CaY4Pt5 (P4/mmm) was studied in ML-r2SCAN meta-GGA, where its average linear thermal expansion coefficient at 300 K equals 12.0 ppm/K.
CsTlSe (P4/nmm) was studied in ML-r2SCAN+rVV10, where its average linear thermal expansion coefficient at 300 K equals 27.4 ppm/K.
Li2MgGe (P-43m) was studied in ML-r2SCAN, quasi-harmonic to first order, where its mean linear thermal expansion coefficient at 300 K from r2SCAN equals 27.5 ppm/K.
Within ML-r2SCAN, quasi-harmonic to first order, Pd4As3 (I-43d) is found to have a mean linear thermal expansion coefficient at 300 K from r2SCAN of 13.6 ppm/K.